Estimates, from a fitted model

Columns: ML-estimated χ [eV]; ML-estimated band gap [eV]; ML-estimated static dielectric constant; ML-estimated formation enthalpy [eV/atom]
SnK2Cs2: 1.0 1.02 12.5 -0.27